Estimates, from a fitted model

For each compound: ML-estimated thermal conductivity [W/(m K)]; ML-estimated bulk modulus [GPa]
Sb3S4 1.20, 26
InRe2HO6 (P-1) 4.48, 140
NaNdTi2O6 (R-3c) 2.18, 160
Sc0.94Yb0.06LaO3 3.92, 170
Rb4PbCl6 0.473, 14
P2MoBr12O 0.78, 9
Ca2.958Mn0.003Fe0.099Al1.94Ge0.75Si2.25O12 5.5, 170
GdDySn (Pnma) 4.77, 58
Sm6Si2Ge6O25 2.60, 150
Sb2C 13.7, 49
Mn0.56Zn0.44As0.968 (P63/mmc) 4.90, 57
Ca5In2As6 1.47, 51
TlNa9Te5 1.00, 21
Pr2Cr3O12 2.28, 57
Na2Al6Ni2H4O14 3.60, 100
Zr0.05Ti0.95C0.96 37.4, 240
Mg7.75Zn0.25Sn3Ge (Fm-3m) 2.86, 45
LiBeBi 8.4, 48
CsBr0.7Cl0.3 0.72, 17
KGd(SO4)2 2.64, 54
Zr1.12Ir0.98Sn0.873Ga0.027 4.82, 170
RbDyCl4 0.98, 19
KNa3Gd2S4O17 1.93, 56
KScTe2 1.91, 32
Ho3Al5O12 (Ia-3d) 9.2, 190
CeSbS2O 0.91, 68
Gd2ErCu7S8 0.97, 78
NiSb3 21.3, 90
Cs2Mo3I4O20 1.06, 30
LiY0.09Lu0.91F4 4.09, 90
CsZnF3 2.01, 43
TmSnSb (F-43m) 16.4, 67